* SnSi₂O₆ (P4₂/mnm): ML-DFT-HSE06 predicted band gap 4.8 eV
* AlAsS (P2₁/c): ML-DFT-HSE06 predicted band gap 1.7 eV
* AgCuTeF (P4/nmm): ML-G0W0 with spin-orbit coupling predicted band gap 0.3 eV
* Ti₉Ge₅Si₂ (I4̄2m): ML-DFT-HSE06 predicted band gap 0.0 eV
* Li₂RbBr₃O₆ (R3): ML-DFT-HSE06 predicted band gap 4.3 eV
* ScZn₃Rh₂Ni₂ (R3̄m): ML-DFT-HSE06 predicted band gap 0.0 eV
* Al₃Mg₆As₃P₈N₄ (Pmn2₁): ML-DD-r²SCANH with spin-orbit coupling predicted band gap 2.0 eV
* Mn₃Ag₂Br₈ (R3̄m): ML-DFT-HSE06 predicted band gap 3.7 eV
* Pb₈Pd₇Pa₇K₇S₃₂ (Cmcm): ML-DFT-HSE06 predicted band gap 1.5 eV
* Ta2O3 (C2/m): ML-DFT-HSE06 predicted band gap 0.0 eV
* Cu₆TaPaMgO₁₂ (P1̄): ML-DFT-HSE06 predicted band gap 3.2 eV
* Sr7ScRh8Te8O48 (C2): ML-DFT-HSE06 predicted band gap 1.1 eV
* PdCdCs₄Te₄ (Ibam): ML-DFT-HSE06 predicted band gap 1.5 eV
* Cs₂Al₃As₅O₁₈ (C2/c): ML-DFT-HSE06 predicted band gap 5.7 eV
* InTl₂IO₆ (R3): ML-DFT-HSE06 predicted band gap 3.0 eV
* Ti₅SrO₁₁ (Pnma): ML-DFT-HSE06 predicted band gap 4.3 eV
* Dy₃LaS₆ (P2₁/m): ML-G0W0 with spin-orbit coupling (remark: 4f levels left out) predicted band gap 2.2 eV
* BeZnBaN₂ (Fmmm): ML-DFT-HSE06 predicted band gap 2.0 eV
* Sr₂P₂TeO₉ (P1̄): ML-DFT-HSE06 predicted band gap 5.2 eV
* BaSnSb2S6 (P63/mmc): ML-DFT-HSE06 predicted band gap 1.2 eV
* Sn₁₅AgTe₁₆ (Im3̄m): ML-DFT-HSE06 predicted band gap 0.0 eV
* ZnCsF₃ (Pm3̄m): ML-DFT-HSE06 predicted band gap 6.4 eV
* layered perovskite TiLaLiO₄: ML-DFT-HSE06 predicted band gap 4.1 eV
* SbAsTe₂Se (P3m1): ML-HSE06 with spin-orbit coupling predicted band gap 0.4 eV